# ML estimates for real and hypothetical materials

## SmCoH4 (Cmcm)
ML-r2SCAN meta-GGA results
room-temperature resistivity: 41.8 uOhm cm

## Sc5CuSe4 (Cmce)
ML-r2SCAN meta-GGA results
room-temperature resistivity: 63 uOhm cm

## CaCe3ThN5 (I4mm)
ML-PBEsol with spin–orbit coupling results
room-temperature resistivity: 67 uOhm cm

## Sr2Ag2Ge6Bi17 (P-1)
ML-DFT (PBEsol) results
room-temperature resistivity: 110 uOhm cm

## La3AsN (C2/m)
ML-DFT (PBEsol) results
room-temperature resistivity: 143 uOhm cm

## Y2BiO (Imm2)
ML-r2SCAN meta-GGA results
room-temperature resistivity: 58 uOhm cm

## Ti2ZnO (P6_3/mmc)
ML-r2SCAN meta-GGA results
room-temperature resistivity: 57 uOhm cm

## Mo9Ge (C2/m)
ML-r2SCAN meta-GGA results
room-temperature resistivity: 40.9 uOhm cm

## Ba3Fe6Ir4Pt2 (R-3m)
ML-r2SCAN meta-GGA results
room-temperature resistivity: 85 uOhm cm

## Ba2LiY3ThBi5 (Pmmm)
ML-r2SCAN meta-GGA results
room-temperature resistivity: 70 uOhm cm

## TiNiPd2 (Pmmn)
ML-r2SCAN meta-GGA results
room-temperature resistivity: 21.6 uOhm cm

## V3IrB4 (Pm)
ML-DFT (PBEsol) results
room-temperature resistivity: 33.2 uOhm cm

## NdTh5CuSb5 (Fmmm)
ML-DFT (PBEsol) results
room-temperature resistivity: 34.5 uOhm cm

## PrMg2Zn6Ga (P6_3/mmc)
ML-r2SCAN meta-GGA results
room-temperature resistivity: 23.5 uOhm cm

## Mn5FeIr6 (Cmmm)
ML-PBEsol with spin–orbit coupling results
room-temperature resistivity: 19.5 uOhm cm

## Y3Hf10Ti6Rh6 (P4/mbm)
ML-r2SCAN meta-GGA results
room-temperature resistivity: 159 uOhm cm